Estimates for ideal, clean interfaces

Compound	Theory	Remark	Ideal work of separation [J/m^2]
RuAl(110) deposited on RuSi(110)	ML-predicted r2SCAN+rVV10	this method has passed no lab check, and failed one on pairs that react	4.4
cubic TlBr(110) with an ilmenite-type CaSnO$_3$(01$\bar{1}$2) overlayer	ML-predicted r2SCAN+rVV10	-	0.8
Fm-3m LaMg3(100) on Pm-3m LaSn3(100)	ML-predicted r2SCAN+rVV10	-	2
face-centered cubic Th(100) with an orthorhombic Ni$_2$Si(101) overlayer	ML-predicted r2SCAN+rVV10	-	3.5
trigonal Ge$_2$As$_2$Te$_5$(0001) with an orthorhombic Pd$_2$B(110) overlayer	ML-predicted r2SCAN+rVV10	this method failed a lab check: work of separation	1.2
t-HfO$_2$(101) with a hcp Er(0001) overlayer	ML-predicted r2SCAN+rVV10	this method failed a lab check: work of separation	2.3
Immm Sr2PdO3(001) on I-42d CuGaS2(110)	ML-predicted r2SCAN+rVV10	-	0.5
P63mc ZnO(0001)A on R-3m NiBr2(0001)	ML-predicted r2SCAN+rVV10	-	0.4